According to ML-r2SCAN+U, Sr4TaFeRhO9 (Fdd2) has a hole mass of 3.7 m_0.